Rough figures, taken from calculations and perturbed at random

We ran approximate hybrid DFT (HSE06) on interstitial Cr diffusion in ordered crystalline IGZO in P2/m (q=+3, unpaired electrons: 3) (remark: r2SCAN's barrier changed by +0.41 eV from the smaller supercell to the larger, so it may not be converged in the cell's size) and found that its migration barrier along [0 1 0] is 1.04 eV.
When the Al–Se complex (Al_Si–Se_Si) in diamond cubic silicon in Fd-3m is calculated with approximate hybrid DFT (HSE06), the Eb for Fermi level at the conduction band minimum (positive means attraction) is 0.93 eV.
When the Ga–Ti complex (Ga_Al–Ti_Al) in 2H-aluminum nitride is calculated with approximate hybrid DFT (HSE06), the Eb for Fermi level at the conduction band minimum (positive means attraction) is -0.05 eV.
We ran approximate hybrid DFT (HSE06) on C on O's site next to W on In's site in bixbyite In2O3 in Ia-3 (remark: the host may rearrange around C_O–W_In(+8); C_O–W_In(+8) may not be converged; C_O–W_In(+7) has rearranged away from the named sites; the host may rearrange around C_O–W_In(+7); C_O–W_In(+7) may not be converged; a level of C_O–W_In may be missing) and found that its transition level (+8/+7) above Ev is 0.35 eV.